Learned estimates of DFT results for real and hypothetical materials (not simulated directly).

According to ML-DFT (r2SCAN), a neutral vacancy on the calcium sublattice (V_Ca) in LaCa3Ag2 [P6/mmm, hexagonal] (calcium chemical potential at its upper limit) has an E_form of 1.25 eV.
At the ML-DFT (r2SCAN) level, a neutral Rh vacancy in Ti3Rh5 [Pbam] (Rh-rich) shows an E_form of 2.12 eV.
At the ML-DFT (r2SCAN) level, a neutral vacancy on the hafnium sublattice (V_Hf) in Dy2HfO5 [Cmcm, orthorhombic] (hafnium chemical potential at its upper limit) shows an E_form of 16.06 eV.
At the ML-r²SCAN+rVV10 level, a neutral vacancy on the potassium sublattice (V_K) in KTl4Cl5 [Immm, orthorhombic] (potassium chemical potential at its upper limit) shows an E_form of 4.89 eV.